Neural-network predictions

1. LaLuC3N6 (R3c), native C interstitial: ML-r2SCAN with HSE06 band edges (remark: further charges may be stable) (+/0) defect level above the top of the valence band 2.35 eV
2. Au8BiCs2Fr7 (Pm-3m), Au vacancy defect: ML-HSE06 (remark: further charges may be stable) (+/0) defect level above the top of the valence band 0.66 eV
3. AuPtTiS2O10 (Cm), Pt vacancy defect: ML-HSE06 (remark: further charges may be stable) (+/0) defect level above the top of the valence band 0.23 eV
4. Ba2SnO4 (I4/mmm), N on O's site: ML-r2SCAN with HSE06 band edges (remark: further charges may be stable) (+/0) defect level above the top of the valence band 1.17 eV
5. GeS (P63mc), S on Ge's site: ML-r2SCAN with HSE06 band edges (remark: further charges may be stable) (+/0) defect level above the top of the valence band 0.01 eV
6. NbTaAg2O6 (C2/m), native O interstitial: ML-r2SCAN with HSE06 band edges (remark: further charges may be stable) (+/0) defect level above the top of the valence band 0.93 eV
7. TbSF (P3m1), native Tb interstitial: ML-DD-RSH-CAM (remark: further charges may be stable; 4f levels left out) (+/0) defect level above the top of the valence band 3.73 eV
8. ScBiSr2O6 (P21/c), W on the Sc site: ML-r2SCAN with HSE06 band edges (remark: further charges may be stable) (+/0) defect level above the top of the valence band 3.20 eV
9. Se8H12Br2O4 (P21/c), H vacancy defect: ML-r2SCAN+rVV10 with HSE06 band edges (remark: further charges may be stable) (+/0) defect level above the top of the valence band 0.57 eV
10. AlInN2 (Pmc21), Si on the Al site: ML-DD-RSH-CAM (remark: further charges may be stable) (+/0) defect level above the top of the valence band 2.87 eV
11. Ba2MgB2O6 (R-3m), La on the Ba site: ML-r2SCAN with HSE06 band edges (remark: further charges may be stable) (+/0) defect level above the top of the valence band 5.32 eV
12. Ga2InSb3 (Cc), Ce on the In site: ML-HSE06 (remark: further charges may be stable) (+/0) defect level above the top of the valence band 0.01 eV